We used a machine-learned model to estimate what the named method would give for every value below; these are not calculations or measurements. Some random noise has been added.

The surrogate DFT-r2SCAN interface segregation energy (referenced to the dopant inside the semiconductor, negative if the best interface site attracts it) for substitutional tellurium on the Si site at the junction of Mo and Si(111) (remark: an idealized interface) is -2.1 eV.
We consider $\mathrm{N_{O}}$-$\mathrm{O_{i}}$ in theta-Al$_{2}$O$_{3}$, for which the surrogate DFT-HSE06 pairing energy (> 0 is attractive) for neutral pair from neutral constituents is about 1.8 eV.
Surrogate DFT-r2SCAN solute segregation energy (energy with the dopant at its preferred interface site less that with it in the semiconductor) for the V5Si3/Ge(100) heterointerface hosting an extra molybdenum atom between lattice sites (remark: an idealized interface): about -3.4 eV.
Surrogate DFT-r2SCAN interfacial segregation energy (energy at the preferred interface site, taking the semiconductor interior as zero) for the Co (hcp)/Si(100) heterointerface hosting the magnesium-on-Si substitution (remark: an idealized interface): about -3.62 eV.
For La on Si's site next to interstitial Zr in beta-Si3N4 (P63/m), the association energy (positive if bound) for neutral pair from neutral constituents expected from surrogate DFT-HSE06 is 6.9 eV.
In the case of Au on Si's site next to interstitial Ti in diamond cubic Si (Fd-3m), the pairing energy (neutral defects, positive if bound) from surrogate DFT-HSE06 is about 1.8 eV.
For a single boron interstitial at the buried interface of a-Dy2O3-covered SiGe(100) (remark: an idealized interface; a learned potential made the glass), surrogate DFT-r2SCAN gives the interface segregation energy (referenced to the dopant inside the semiconductor, negative if the best interface site attracts it) as -2.2 eV.
Here the total binding energy (fully separated minus clustered, neutral charge states throughout) for a cluster of two C and two Sn substituted next to a vacancy in Si is given by surrogate DFT-HSE06 as 2.7 eV.
In the surrogate DFT-HSE06 description of P(Ge)-Co(i) in zincblende Si0.5Ge0.5 (F-43m, modeled as an ordered alloy), the complex binding energy (energy cost of separating the pair) for neutral defects is 0.8 eV.
What does surrogate DFT-r2SCAN give for the energy of segregation (dopant at the optimal interface site minus dopant in the semiconductor) of substitutional sulfur at the SiGe(100) face beneath a layer of ErSi (remark: an idealized interface)? -4.91 eV.
In the case of substitutional sulfur on the Si site at an interface site in the Nb/Si(110) stack (remark: an idealized interface), the bulk-to-interface segregation energy from surrogate DFT-r2SCAN is -2.7 eV.
This section concerns the Ga(010)-on-rutile-structured MgF2(100) interface carrying hydrogen at 1/4 monolayer coverage (remark: not checked against measurements), whose interfacial work of separation (both surfaces relaxed, impurity retained by the one that binds it more strongly) in surrogate DFT-r2SCAN is 0.0 J m⁻².
Surrogate DFT-HSE06 Eb (energy released on pairing) for neutral defects for Ga on the Zn site neighboring a native Zn interstitial in cubic ZnTe: about 0.1 eV.
Q: What is the surrogate DFT-HSE06 Eb (neutral pair from neutral constituents, positive = bound) for Li on Si's site next to interstitial Ti in diamond cubic Si (Fd-3m)? A: 2.5 eV.
Checked the surrogate DFT-HSE06 Eb (neutral pair from neutral constituents, energy cost of separating the pair) for a complex of Mo at a substitutional site and vanadium at a substitutional site in diamond-cubic Ge (Fd-3m, cubic) and got 1.84 eV.
System: the complex formed by a Hf interstitial and a Zr substitutional on Ga (Hf_i–Zr_Ga) in cubic gallium monoarsenide; functional: surrogate DFT-HSE06; pair binding energy (neutral pair from neutral constituents, isolated defects minus complex): 1.2 eV.
For a system consisting of an extra oxygen atom between lattice sites placed at the W-on-Si(110) interface (remark: an idealized interface), the surrogate DFT-r2SCAN segregation energy (best interface site versus semiconductor bulk, negative values favour pile-up) is -0.55 eV.
Density functional theory with surrogate r2SCAN+rVV10 puts the relaxed film-substrate work of separation for Pt(001)/delafossite-structured PtCoO2(11-20) with magnesium at 0.45 monolayer coverage between film and substrate (remark: this method has passed no lab check, and failed one on pairs that react) at 3.14 J m⁻².
